Within ML-r2SCAN+rVV10, tetragonal La4Ni3Au8 (I-42m) is found to have an elastic modulus c12 of 84 GPa.